| compound | space group | functional | phonon free energy F_ph(298 K) [meV atom⁻¹] |
|---|---|---|---|
| BaRh2Ga9 | P6/mmm | ML-DFT-r2SCAN | -37 |
| SrGaAlS₄ | No. 125 | ML-DFT-r2SCAN | -1 |
| LuSiO₃ | No. 62 | ML-r2SCAN+U | 54 |
| Cu2MgIn2S5 | I-42d | ML-DFT-r2SCAN | -14 |
| MgZr2NiTe2O12 | P-1 | ML-DFT-r2SCAN | 48 |
| K₆In₂P₂Pt₉S₂₀ | No. 1 | ML-r2SCAN+rVV10 | -12 |
| SrCaFe4O8 | P-31m | ML-r2SCAN+U | 32 |
| K2LiCoH6 | R-3m | ML-DFT-r2SCAN | 112 |
| ordered Cs₁.₅Rb₀.₅TeO₄ | No. 164 | ML-DFT-r2SCAN | -15 |
| CaAl₂O₄ | No. 156 | ML-DFT-r2SCAN | 64 |
| ordered Hg₀.₂₅Cd₀.₇₅O | No. 65 | ML-DFT-r2SCAN | -10 |
| YInTeS | No. 160 | ML-r2SCAN+rVV10 | -55 |